Approximate values from a learned model

ML-r2SCAN+rVV10 shifted to the HSE06 gap gives C5N5S3Cl (P21/c) a refractive index at 589 nm of 2.24.